Machine-learning estimates, not calculations

| Formula | Theory | Remark | Work per unit area to separate the interface into two free surfaces [J/m^2] |
|---|---|---|---|
| LuPd (111) [Pm-3m] grown on BaZrO3 (100) [Pm-3m] | ML-estimated r2SCAN+rVV10 | this method failed a lab check: work of separation | 2.05 |
| Ga (001) [Cmce] grown on V2AlC (0001) [P63/mmc] | ML-estimated r2SCAN+rVV10 | - | 3.78 |
| P4/mmm CuAu(001) on P21/c Pb2O3(10-2) | ML-estimated r2SCAN+rVV10 | this method failed a lab check: work of separation | 2.07 |
| Na (110) [Im-3m] grown on NaI (110) [Fm-3m] | ML-estimated r2SCAN+rVV10 | this method failed a lab check: work of separation | 0.23 |
| NbAs (103) [I41md] grown on YGe (010) [Cmcm] | ML-estimated r2SCAN+rVV10 | - | 1.91 |
| Co2MnAl (110) [Fm-3m] grown on CuTe (001) [Pmmn] | ML-estimated r2SCAN+rVV10 | - | 1.23 |
| Ni3Si (100) [Pm-3m] grown on ZrC (100) [Fm-3m] | ML-estimated r2SCAN+rVV10 | - | 3.63 |
| LiPd (0001) [P-6m2] grown on Mo2C (111) [Pbcn] | ML-estimated r2SCAN+rVV10 | - | 3.24 |